{"formula": "interface of In0.25Al0.75As0.8125Sb0.1875 with InAs1−xPx (x = 0.8125), (001) orientation, at the in-plane lattice constant of GaSb", "xc": "ML-HSE06+SOC", "remark": "this method failed a lab check", "band offset CBM(InAs0.1875P0.8125) − CBM(In0.25Al0.75As0.8125Sb0.1875) [eV]": -0.57}
{"formula": "interface of Si1−xGex (x = 0.5) with Ge1−xSnx (x = 0.0625), (110) orientation, at the in-plane lattice constant of Ge", "xc": "ML-HSE06+SOC", "remark": "this method failed a lab check", "band offset CBM(Ge0.9375Sn0.0625) − CBM(Si0.5Ge0.5) [eV]": 0.05}
{"formula": "interface of MgSe1−xTex (x = 0.75) with In0.0625Ga0.9375As0.125Sb0.875, (001) orientation, at the in-plane lattice constant of In0.0625Ga0.9375Sb", "xc": "ML-HSE06+SOC", "remark": "this method failed a lab check", "band offset CBM(In0.0625Ga0.9375As0.125Sb0.875) − CBM(MgSe0.25Te0.75) [eV]": -0.89}
{"formula": "interface of GaAs1−xPx (x = 0.5) with AlxGa1−xAs (x = 0.4375), (110) orientation, at the in-plane lattice constant of GaAs", "xc": "ML-HSE06+SOC", "remark": "this method failed a lab check", "band offset CBM(Al0.4375Ga0.5625As) − CBM(GaAs0.5P0.5) [eV]": 0.19}
{"formula": "interface of ZnxCd1−xSe (x = 0.25) with AlxGa1−xSb (x = 0.4375), (001) orientation, at the in-plane lattice constant of GaSb", "xc": "ML-HSE06+SOC", "remark": "this method failed a lab check", "band offset CBM(Al0.4375Ga0.5625Sb) − CBM(Zn0.25Cd0.75Se) [eV]": 0.98}
{"formula": "interface of InP with ZnSe1−xTex (x = 0.625), (001) orientation, at the in-plane lattice constant of InP", "xc": "ML-HSE06+SOC", "remark": "this method failed a lab check", "band offset CBM(ZnSe0.375Te0.625) − CBM(InP) [eV]": 0.70}
{"formula": "In0.375Al0.625As0.375Sb0.625/Al0.875Ga0.125Sb on GaSb(001)", "xc": "ML-HSE06+SOC", "remark": "this method failed a lab check", "band offset CBM(Al0.875Ga0.125Sb) − CBM(In0.375Al0.625As0.375Sb0.625) [eV]": 0.29}
{"formula": "interface of InP1−xSbx (x = 0.5) with In0.375Al0.625As0.6875P0.3125, (001) orientation, at the in-plane lattice constant of GaSb", "xc": "ML-HSE06+SOC", "remark": "this method failed a lab check", "band offset CBM(In0.375Al0.625As0.6875P0.3125) − CBM(InP0.5Sb0.5) [eV]": 0.36}
{"formula": "interface of AlxGa1−xP (x = 0.125) with In0.1875Al0.625Ga0.1875P, (110) orientation, at the in-plane lattice constant of GaAs", "xc": "ML-HSE06+SOC", "remark": "this method failed a lab check", "band offset CBM(In0.1875Al0.625Ga0.1875P) − CBM(Al0.125Ga0.875P) [eV]": -0.06}
{"formula": "interface of Cd0.625Mg0.375S0.8125Te0.1875 with In0.125Ga0.875As0.125Sb0.875, (110) orientation, at the in-plane lattice constant of InP", "xc": "ML-HSE06+SOC", "remark": "this method failed a lab check", "band offset CBM(In0.125Ga0.875As0.125Sb0.875) − CBM(Cd0.625Mg0.375S0.8125Te0.1875) [eV]": 0.26}
{"formula": "In0.5Al0.125Ga0.375As0.6875P0.3125/Al0.5Ga0.5As on In0.6875Al0.3125P(001)", "xc": "ML-HSE06+SOC", "remark": "this method failed a lab check", "band offset CBM(Al0.5Ga0.5As) − CBM(In0.5Al0.125Ga0.375As0.6875P0.3125) [eV]": 0.48}
{"formula": "Zn0.9375Cd0.0625S0.375Te0.625/In0.3125Al0.3125Ga0.375As0.125P0.875 on In0.1875Al0.8125P(110)", "xc": "ML-HSE06+SOC", "remark": "this method failed a lab check", "band offset CBM(In0.3125Al0.3125Ga0.375As0.125P0.875) − CBM(Zn0.9375Cd0.0625S0.375Te0.625) [eV]": -0.05}
{"formula": "interface of Si1−xGex (x = 0.90625) with Al0.375Ga0.625As0.4375P0.5625, (001) orientation, at the in-plane lattice constant of GaP", "xc": "ML-HSE06+SOC", "remark": "this method failed a lab check", "band offset CBM(Al0.375Ga0.625As0.4375P0.5625) − CBM(Si0.09375Ge0.90625) [eV]": 0.02}
{"formula": "interface of In0.25Ga0.75As0.8125P0.1875 with Hg0.25Zn0.75S0.5Se0.5, (001) orientation, at the in-plane lattice constant of GaAs", "xc": "ML-HSE06+SOC", "remark": "this method failed a lab check", "band offset CBM(Hg0.25Zn0.75S0.5Se0.5) − CBM(In0.25Ga0.75As0.8125P0.1875) [eV]": -0.20}
{"formula": "interface of As1−xGex (x = 0.96875) with AlxGa1−xAs (x = 0.4375), (001) orientation, at the in-plane lattice constant of GaAs", "xc": "ML-HSE06+SOC", "remark": "this method failed a lab check", "band offset CBM(Al0.4375Ga0.5625As) − CBM(As0.03125Ge0.96875) [eV]": 0.31}
{"formula": "interface of Si1−xGex (x = 0.09375) with Si1−xGex (x = 0.15625), (001) orientation, at the in-plane lattice constant of AlAs", "xc": "ML-HSE06+SOC", "remark": "this method failed a lab check", "band offset CBM(Si0.84375Ge0.15625) − CBM(Si0.90625Ge0.09375) [eV]": 0.06}
{"formula": "In0.4375Ga0.5625As/In0.625Ga0.375As0.8125P0.1875 on InP(001)", "xc": "ML-HSE06+SOC", "remark": "this method failed a lab check", "band offset CBM(In0.625Ga0.375As0.8125P0.1875) − CBM(In0.4375Ga0.5625As) [eV]": 0.00}
{"formula": "interface of GaAs with In0.0625Al0.875Ga0.0625As, (001) orientation, at the in-plane lattice constant of GaAs0.375P0.625", "xc": "ML-HSE06+SOC", "remark": "this method failed a lab check", "band offset CBM(In0.0625Al0.875Ga0.0625As) − CBM(GaAs) [eV]": -0.24}
{"formula": "interface of HgxZn1−xTe (x = 0.6875) with CdTe, (001) orientation, at the in-plane lattice constant of CdTe", "xc": "ML-HSE06+SOC", "remark": "this method failed a lab check", "band offset CBM(CdTe) − CBM(Hg0.6875Zn0.3125Te) [eV]": 0.72}
{"formula": "interface of CdxMg1−xSe (x = 0.375) with InxGa1−xAs (x = 0.5), (001) orientation, at the in-plane lattice constant of GaAs", "xc": "ML-HSE06+SOC", "remark": "this method failed a lab check", "band offset CBM(In0.5Ga0.5As) − CBM(Cd0.375Mg0.625Se) [eV]": -0.39}
{"formula": "interface of InAs1−xSbx (x = 0.125) with InxGa1−xSb (x = 0.125), (001) orientation, at the in-plane lattice constant of In0.125Ga0.875As", "xc": "ML-HSE06+SOC", "remark": "this method failed a lab check", "band offset CBM(In0.125Ga0.875Sb) − CBM(InAs0.875Sb0.125) [eV]": 0.74}
{"formula": "In0.625Al0.375As/In0.8125Al0.1875As on AlP0.6875Sb0.3125(001)", "xc": "ML-HSE06+SOC", "remark": "this method failed a lab check", "band offset CBM(In0.8125Al0.1875As) − CBM(In0.625Al0.375As) [eV]": -0.27}
{"formula": "interface of In0.25Al0.625Ga0.125Sb with InxAl1−xSb (x = 0.625), (001) orientation, at the in-plane lattice constant of GaSb", "xc": "ML-HSE06+SOC", "remark": "this method failed a lab check", "band offset CBM(In0.625Al0.375Sb) − CBM(In0.25Al0.625Ga0.125Sb) [eV]": -0.20}
{"formula": "In0.6875Al0.3125As0.5625Sb0.4375/In0.125Al0.3125Ga0.5625Sb on Zn0.625Cd0.375Se(001)", "xc": "ML-HSE06+SOC", "remark": "this method failed a lab check", "band offset CBM(In0.125Al0.3125Ga0.5625Sb) − CBM(In0.6875Al0.3125As0.5625Sb0.4375) [eV]": 0.33}
{"formula": "interface of InxAl1−xAs (x = 0.25) with AlxGa1−xAs (x = 0.3125), (001) orientation, at the in-plane lattice constant of InP", "xc": "ML-HSE06+SOC", "remark": "this method failed a lab check", "band offset CBM(Al0.3125Ga0.6875As) − CBM(In0.25Al0.75As) [eV]": -0.30}
{"formula": "interface of InxAl1−xP (x = 0.1875) with In0.125Ga0.875As0.8125Sb0.1875, (001) orientation, at the in-plane lattice constant of GaAs", "xc": "ML-HSE06+SOC", "remark": "this method failed a lab check", "band offset CBM(In0.125Ga0.875As0.8125Sb0.1875) − CBM(In0.1875Al0.8125P) [eV]": 0.03}
{"formula": "interface of Si1−xGex (x = 0.40625) with Si1−xGex (x = 0.75), (110) orientation, at the in-plane lattice constant of Si0.875Sn0.125", "xc": "ML-HSE06+SOC", "remark": "this method failed a lab check", "band offset CBM(Si0.25Ge0.75) − CBM(Si0.59375Ge0.40625) [eV]": 0.18}
{"formula": "interface of InxAl1−xAs (x = 0.875) with Al0.125Ga0.875As0.1875Sb0.8125, (001) orientation, at the in-plane lattice constant of GaSb", "xc": "ML-HSE06+SOC", "remark": "this method failed a lab check", "band offset CBM(Al0.125Ga0.875As0.1875Sb0.8125) − CBM(In0.875Al0.125As) [eV]": 0.60}
{"formula": "interface of In0.9375Ga0.0625As0.25P0.75 with InAs1−xPx (x = 0.75), (001) orientation, at the in-plane lattice constant of InP", "xc": "ML-HSE06+SOC", "remark": "this method failed a lab check", "band offset CBM(InAs0.25P0.75) − CBM(In0.9375Ga0.0625As0.25P0.75) [eV]": 0.00}
{"formula": "interface of AlAs with InxAl1−xP (x = 0.9375), (001) orientation, at the in-plane lattice constant of InP", "xc": "ML-HSE06+SOC", "remark": "this method failed a lab check", "band offset CBM(In0.9375Al0.0625P) − CBM(AlAs) [eV]": -0.25}
{"formula": "interface of Ge1−xSnx (x = 0.125) with Sn1−xGex (x = 0.4375), (001) orientation, at the in-plane lattice constant of Si", "xc": "ML-HSE06+SOC", "remark": "this method failed a lab check", "band offset CBM(Sn0.5625Ge0.4375) − CBM(Ge0.875Sn0.125) [eV]": -0.16}
{"formula": "interface of InxGa1−xAs (x = 0.125) with InxGa1−xP (x = 0.375), (001) orientation, at the in-plane lattice constant of AlP", "xc": "ML-HSE06+SOC", "remark": "this method failed a lab check", "band offset CBM(In0.375Ga0.625P) − CBM(In0.125Ga0.875As) [eV]": 0.19}